1. HoEr3S6 (P21/m): ML-r2SCAN meta-GGA e⁻ polaron eff. mass 0.96 m0
2. Cd₃Ni₂Te₃Mo₂O₂₀ (I4₁/a): ML-r2SCAN meta-GGA e⁻ polaron eff. mass 1.56 m0
3. SiN (P-3m1): ML-r2SCAN meta-GGA e⁻ polaron eff. mass 0.89 m0
4. AlNdO₃ (C2/c): ML-r2SCAN meta-GGA e⁻ polaron eff. mass 1.38 m0
5. Mg₇Sr₆F₂₆ (Immm): ML-r2SCAN meta-GGA e⁻ polaron eff. mass 1.85 m0
6. CdCrSc₄Si₂S₈ (Pmn2₁): ML-r2SCAN meta-GGA e⁻ polaron eff. mass 1.33 m0
7. ThKAgSe₃ (Cmcm): ML-r2SCAN+rVV10 and r2SCAN e⁻ polaron eff. mass 1.77 m0
8. LuLiGeO₄ (Pnma): ML-r2SCAN meta-GGA e⁻ polaron eff. mass 0.70 m0
9. Pt₃K₂S₄ (Fddd): ML-r2SCAN meta-GGA e⁻ polaron eff. mass 1.52 m0
10. BiIn(PO4)2 (C2): ML-r2SCAN meta-GGA e⁻ polaron eff. mass 2.59 m0
11. NiKClN₆ (P312): ML-r2SCAN meta-GGA e⁻ polaron eff. mass 9.0 m0
12. half-Heusler SnPtZr: ML-r2SCAN meta-GGA e⁻ polaron eff. mass 0.86 m0
13. CsTl₃Se₂O₆ (P-3): ML-r2SCAN meta-GGA e⁻ polaron eff. mass 2.12 m0
14. Sc(IrO3)Cl (P21/c): ML-r2SCAN+rVV10 and r2SCAN e⁻ polaron eff. mass 4.1 m0
15. Ba₄O₇ (P-1): ML-r2SCAN meta-GGA e⁻ polaron eff. mass 2.34 m0
16. Ag₂LiAsS₄ (I-42m): ML-r2SCAN+rVV10 and r2SCAN e⁻ polaron eff. mass 0.302 m0